A machine-learned model estimated all of the following values to approximate the stated functional; they are not calculations or measurements. Some random noise has been added.

Checked the estimated r2SCAN segregation energy (final minus initial energy as the dopant leaves the semiconductor interior for the best interface site) for the H_i defect located at the Si(001)/Sb boundary (remark: an idealized interface) and got -0.9 eV.
For the Ta(110)/HfO2(110) (polar orthorhombic hafnia structure) boundary decorated with Si at a coverage of 1/4 ML (remark: this method failed a lab check: a work of adhesion's change between two substrates), the work of adhesion (energy per area to part the interface into relaxed surfaces, leaving the impurity where the energy is lower) at the estimated r2SCAN+rVV10 level of theory is 1.7 J/m2.
Estimated HSE06 binding energy (energy released when two neutral defects form a neutral pair) for a single Ga atom replacing Si in the first coordination shell of one Sc atom in an interstitial position in SiGe (F-43m): 2.3 eV.
Our estimated HSE06 estimate of the incremental binding energy (separate cluster and interstitial minus the combined complex, all neutral) for a vacancy decorated with one Zn on adjacent substitutional sites in germanium with Al at an interstitial site attached is 4.84 eV.
If you need the interface segregation energy (lowest-energy interface site minus semiconductor bulk site) for one Pd atom in an interstitial position at the interface of Si(001) with an overlayer of amorphous ErLaO3 (remark: an idealized interface; a learned potential made the glass), estimated r2SCAN gives -0.3 eV.
Using estimated HSE06, we find that the defect-defect binding energy for Se on the Ge sublattice directly beside the Ni_i defect in SiGe, ordered as zinc blende (the real alloy is random) (remark: all defects neutral) is 0.73 eV.
The overall binding energy for the vacancy-centred Bi2Sb2V cluster in Si (remark: all defects neutral), according to estimated HSE06, is 6.6 eV.
Checked the estimated HSE06 defect-pair binding energy for Ru substituting for Y adjacent to Cd on the Y sublattice in bixbyite Y2O3 (remark: all defects neutral) and got 0.3 eV.
The value we adopt for the estimated r2SCAN solute segregation energy (energy with the dopant at its preferred interface site less that with it in the semiconductor) of a single C interstitial located at the Ge(111)/VSi2 boundary (remark: an idealized interface) is -3.7 eV.
In this work, the overall cluster binding energy (all species neutral, positive when more stable than the fully separated parts) for the vacancy-centred BiPV cluster in germanium at the estimated HSE06 level is about 3.4 eV.
At the estimated HSE06 level, the neutral binding energy (referenced to the two isolated neutral defects, positive if pairing is favoured) for the Fe_Ge substitutional defect and Cr on a host lattice site side by side in germanium is 1.8 eV.
In this work, the pair binding energy (energy of the isolated neutral defects minus that of the neutral pair) for the nearest-neighbour configuration of the F_i defect and interstitial H in CaF2 at the estimated HSE06 level is about 5.9 eV.
